Surrogate-model predictions

VRh₃(110)/LiGa(110) interface | estimated r²SCAN+rVV10 | work of separation 3.39 J/m²
hexagonal C(0001)/LaPd₃(100) interface | estimated r²SCAN+rVV10 | work of separation 0.84 J/m²
tetragonal MoO₂(100)/TiO₂(101) (I4₁/amd) interface | estimated r²SCAN+rVV10 (remark: this method failed a lab check: work of separation) | work of separation 1.33 J/m²
R-3m B6O(0001) on Pn-3m Cu2O(111) | estimated r²SCAN+rVV10 | work of separation 2.88 J/m²
R-3m NaRhO2(0001) on Pnma SrCaSn(100) | estimated r²SCAN+rVV10 | work of separation 1.64 J/m²
Fm-3m InTe(100) on R-3m Ba3Nb2O8(0001) | estimated r²SCAN+rVV10 (remark: this method failed a lab check: work of separation) | work of separation 0.31 J/m²
Ni₃Sn₄(20-1)/InN(10-10) interface | estimated r²SCAN+rVV10 (remark: this method failed a lab check: work of separation) | work of separation 1.76 J/m²
tetragonal GeO₂(100)/PbSe(100) interface | estimated r²SCAN+rVV10 | work of separation 0.43 J/m²
Ti(10-10)/Ba₂ZrO₄(110) interface | estimated r²SCAN+rVV10 (remark: this method failed a lab check: work of separation) | work of separation 2.11 J/m²
PaAs(100)/monoclinic Al₂O₃(100) interface | estimated r²SCAN+rVV10 (remark: this method failed a lab check: work of separation) | work of separation 0.62 J/m²
Rh(111) on SrF2(110) (fluorite structure) | estimated r²SCAN+rVV10 (remark: this method failed a lab check: a work of adhesion's change between two substrates) | work of separation 0.56 J/m²
Sb(0001) coating on BeAl₂O₄(101) | estimated r²SCAN+rVV10 (remark: this method failed a lab check: a work of adhesion's change between two substrates) | work of separation 0.39 J/m²
Hf₃Al₃C₅(0001)/NiSi₂(111) interface | estimated r²SCAN+rVV10 | work of separation 2.73 J/m²
rhombohedral BaTiO₃(11-20)/Sr₃Sn₂O₇(100) interface | estimated r²SCAN+rVV10 | work of separation 0.7 J/m²
ScSi(111)/Cr₂AlC(0001) interface | estimated r²SCAN+rVV10 | work of separation 3.87 J/m²
Ni₃Se₂(10-11)/CoSn(10-10) interface | estimated r²SCAN+rVV10 | work of separation 1.83 J/m²
hexagonal NbN(10-10)/Ni(110) interface | estimated r²SCAN+rVV10 | work of separation 2.92 J/m²
Ti₃AlC(100)/YbPd(111) interface | estimated r²SCAN+rVV10 | work of separation 3.05 J/m²
HoHg(111)/Sn₂S₃(001) interface | estimated r²SCAN+rVV10 (remark: this method failed a lab check: work of separation) | work of separation 2.99 J/m²
Li(110) coating on MgB₂(10−11) | estimated r²SCAN+rVV10 (remark: this method has passed no lab check, and failed one on pairs that react) | work of separation 1.83 J/m²
PtSe₂(0001)/V₃Si(111) interface | estimated r²SCAN+rVV10 | work of separation 2.77 J/m²
V₃Si(111)/NbRu(110) interface | estimated r²SCAN+rVV10 | work of separation 4.66 J/m²
Ni₃C(10-14)/SmRh(110) interface | estimated r²SCAN+rVV10 | work of separation 3.38 J/m²
Ti₃O(0001)/CdCl₂(0001) interface | estimated r²SCAN+rVV10 (remark: this method failed a lab check: work of separation) | work of separation 2.15 J/m²
Sb₂Te(0001)/ScN(100) interface | estimated r²SCAN+rVV10 (remark: this method failed a lab check: work of separation) | work of separation 0.47 J/m²
MgB₂(10-11)/TiRe(111) interface | estimated r²SCAN+rVV10 | work of separation 3.87 J/m²
Sr(001) coating on B-terminated VB₂(0001) | estimated r²SCAN+rVV10 (remark: this method has passed no lab check, and failed one on pairs that react) | work of separation 2.61 J/m²
Zr₂Ni(101)/Ru(10-10) interface | estimated r²SCAN+rVV10 | work of separation 4.99 J/m²
P63/mmc Ti3AlC2(0001) on Im-3m Na(100) | estimated r²SCAN+rVV10 | work of separation 1.21 J/m²
CuAu(101) coating on N-terminated Ta₂N(−12−11) | estimated r²SCAN+rVV10 (remark: this method has passed no lab check, and failed one on pairs that react) | work of separation 2.66 J/m²
Ti₂GaN(0001)/BaH₂(001) interface | estimated r²SCAN+rVV10 (remark: this method failed a lab check: work of separation) | work of separation 1.49 J/m²
ScSe(100)/In(001) interface | estimated r²SCAN+rVV10 | work of separation 0.81 J/m²